Learned estimates of DFT results for materials that may not exist (not simulated directly):

We ran ML-r2SCAN+U and HSE06 on Mg2MnO8SeSn (#12) and found that its static dielectric constant is 10.7.

We ran ML-r2SCAN and r2SCAN+rVV10 on CsTlAuS2 (cesium thallium gold sulfide) (#67) and found that its static dielectric constant is 11.5.

We ran ML-r2SCANh on In12As2Pb6S29 (C2/m) and found that its static dielectric constant is 30.1.

We ran ML-r2SCAN+U and HSE06 on AsNaPtS2 (#36) and found that its static dielectric constant is 13.5.

We ran ML-r2SCAN+U and HSE06 on Na2O9S2V (#19) and found that its static dielectric constant is 6.51.

When MgGaInTe3Se (P1) is calculated with ML-r2SCAN and r2SCAN+rVV10, the static dielectric constant is 10.0.

We ran ML-r2SCAN+D4 on Y4As4O11S (P-1) and found that its static dielectric constant is 12.7.

When CaMnO24Si6Tm6 (#63) is calculated with ML-DFT-r2SCAN, the static dielectric constant is 10.9.

When PrGaO3 (praseodymium gallium oxide) (#167) is calculated with ML-r2SCANh, the static dielectric constant is 28.7.

We ran ML-DFT-HSE06 on RbLi4NbO5 (rubidium lithium niobium oxide) (#2) and found that its static dielectric constant is 11.8.

When BiS2SbSe (#62) is calculated with ML-r2SCAN and r2SCAN+rVV10, the static dielectric constant is 71.

We ran ML-r2SCAN and r2SCAN+rVV10 on CsInTe2 (cesium indium telluride) (#15) and found that its static dielectric constant is 8.8.